These calculated values have been blurred a little, so none is exact

A nearest-neighbor pair of Se on the Si site and a Sb_Si substitution in diamond cubic Si was studied in approximate HSE06, where its ε(+2/+1) above the valence band maximum equals -0.26 eV.
F at a site normally held by O as a nearest neighbour of F on the O sublattice in monoclinic ZrO2 in P21/c was studied in approximate HSE06, where its binding energy with the Fermi level at mid-gap equals -0.31 eV.
Within approximate r2SCAN, Pd_Nb + V_Nb complex in Nb in Im-3m (bcc) is found to have a long-range migration barrier (in all three dimensions) of 0.33 eV.
Within approximate HSE06, the Si-on-Al substitution in the first coordination shell of Ca occupying one Al site in alpha-Al2O3 in R-3c is found to have a binding energy (positive if they attract) (Ca_Al(-1) + Si_Al(+1) → Ca_Al–Si_Al(0)) of 1.23 eV.
A complex of nitrogen at an oxygen site and tantalum at a hafnium site in HfO2 in Pca21 was studied in approximate HSE06 (remark: the host may rearrange around N_O–Ta_Hf(+6); N_O–Ta_Hf(+6) may not be converged), where its transition level above valence band (+6/+4) equals 1.53 eV.
A nearest-neighbor pair of hafnium on the silicon site and fluorine in place of one oxygen atom in α-quartz SiO2 was studied in approximate HSE06 (remark: the host may rearrange around F_O(0)), where its binding energy of the neutral pair equals 0.42 eV.
Within approximate HSE06, P on Si's site next to a vacancy of Si in 4H-SiC (remark: P_Si–v_Si can rearrange into a lower defect; v_Si(-4) may not be converged; v_Si can rearrange into a lower defect) is found to have a binding energy (positive if they attract) (P_Si(+1) + v_Si(-4) → P_Si–v_Si(-3)) of 1.95 eV.
The B interstitial in charge state +1 in In0.5Ga0.5As, with In and Ga in alternate (001) planes (the real alloy is mostly random) was studied in approximate r2SCAN, where its migration barrier (within the (0 0 1) plane) equals 1.01 eV.
Within approximate HSE06, the nearest-neighbour configuration of the As_N substitutional defect and one N atom in an interstitial position in wurtzite GaN (remark: As_N–N_i(+3) has rearranged away from the named sites) is found to have a transition level above valence band (+3/+1) of 1.26 eV.
Within approximate HSE06, substitutional Ti on the Al site adjacent to Zr on the Al sublattice in wurtzite AlN is found to have a binding energy for all-neutral constituents of 1.33 eV.
Be_i with charge +2 in TiO2 in P42/mnm (rutile) was studied in approximate HSE06, where its long-range migration barrier (along [0 0 1]) equals 0.84 eV.
Within approximate HSE06, substitutional P on the Ge site with H at an interstitial site as its nearest neighbour in germanium (remark: at or just beyond a band edge in HSE06) is found to have a ε(+2/0) − E_V of -0.15 eV.
The nearest-neighbour configuration of Mg at a site normally held by C and Sn substituting for C in diamond was studied in approximate HSE06, where its energy gain upon Mg_C(+1) + Sn_C(0) → Mg_C–Sn_C(+1) equals 4.76 eV.
Within approximate HSE06, the nearest-neighbour pair of In at a site normally held by Ga and one Cl atom in place of a host O atom in monoclinic Ga2O3 is found to have a binding energy at E_F = the conduction band's bottom of 0.01 eV.
An O_S substitution beside chlorine in place of one sulfur atom in bulk 2H-MoS2 was studied in approximate HSE06, where its charge-neutral pair binding energy equals 0.06 eV.
Within approximate HSE06, the nearest-neighbour configuration of the V_P defect and the Sn-on-In substitution in zinc-blende InP is found to have a charge-conserving binding energy for Sn_In(+1) + v_P(+1) → Sn_In–v_P(+2) of 1.28 eV.
Within approximate HSE06, C at a site normally held by N with a single B vacancy as its nearest neighbour in BN in F-43m (remark: C_N–v_B(-3) may not be converged; C_N–v_B can rearrange into a lower defect) is found to have a -2/-3 charge-state transition energy above the VBM of 3.9 eV.
Pt in interstitial configuration in the 0 charge state in ZrSiO4 (zircon-type) was studied in approximate HSE06, where its kinetic barrier to long-range diffusion (along [0 0 1]) equals 0.44 eV.
Within approximate HSE06, the Hf_Ge-V_Ge pair in quartz-type GeO2 (remark: the host may rearrange around Hf_Ge–v_Ge(+2); the host may rearrange around Hf_Ge–v_Ge(+1); a lower state of Hf_Ge–v_Ge(+2) may be missing) is found to have a location of ε(+2/+1) above the valence band edge of 0.06 eV.
Within approximate HSE06, F on O's site next to interstitial H in Hf0.5Zr0.5O2 in hafnia's polar orthorhombic form, with Hf and Zr in alternate (001) planes is found to have a charge-neutral pair binding energy of 2.51 eV.
N at a site normally held by O immediately neighbouring a single F atom replacing O in InGaZnO4 in P2/m (an ordered alloy) was studied in approximate HSE06 (remark: F_O–N_O(+4) may not be converged; N_O(+5) may not be converged), where its binding energy when E_F lies at the valence band's top equals -3.59 eV.
One S atom in place of a host As atom paired with the As-on-Ga substitution at nearest-neighbour distance in zinc-blende GaAs in F-43m was studied in approximate HSE06, where its binding energy (positive if they attract) (As_Ga(0) + S_As(+1) → As_Ga–S_As(+1)) equals 0.47 eV.
Ga in interstitial configuration, q = +1 in rhombohedral LaAlO3 was studied in approximate r2SCAN, where its migration energy (in all three dimensions) equals 0.83 eV.
Li migration by the interstitial mechanism in AlAs in F-43m (zinc-blende, charge +1) was studied in approximate r2SCAN, where its migration barrier (in all three dimensions) equals 0.74 eV.